Crystal & Symmetry & Functional & Remark & Result \\
\hline
orthorhombic C$_{2}$MoTa(210) surface & Pnma, No. 62 & ML-PBEsol & - & workfunction 4.27 eV \\
Ir (100)–WSSe monolayer (Se side down) interface & - & ML-r2SCAN+rVV10 with HSE06 band edges & this method failed a lab check & φ$_{Bn}$ 1.12 eV \\
monoclinic FMoO$_{4}$Tb & P2$_{1}$/c, No. 14 & ML-r²SCAN & - & mean κ$_{lat}$ at 300 K with no phonon–isotope scattering (r2SCAN phonon BTE) 2.48 W m⁻¹ K⁻¹ \\
Y$_{2}$Si$_{2}$O$_{7}$ (110) (thortveitite structure) covered by Al (111) & - & ML-r2SCAN+rVV10 & this method failed a lab check & interfacial work of separation 0.84 J/m^2 \\
orthorhombic CoCr$_{3}$Te$_{6}$(001) surface & Fmmm, No. 69 & ML-r²SCAN & - & ΔE_H* (r2SCAN) 0.24 eV \\
amorphous SiO$_{2}$/HfO$_{2}$ with a mixed-oxide dipole layer (75% Pr, 25% Sn) & - & ML-r²SCAN & a learned potential made the glass; this method failed a lab check; the HfO2 is largely crystalline & V$_{t}$ shift -0.490 V \\
orthorhombic C$_{2}$CuW$_{2}$ & Immm, No. 71 & ML-PBEsol with spin–orbit coupling & - & resistivity ρ at 300 K 25.9 μΩ cm \\
bilayer AlTeI & - & ML-r2SCAN+rVV10 & this method failed a lab check & work of adhesion 0.187 J/m^2 \\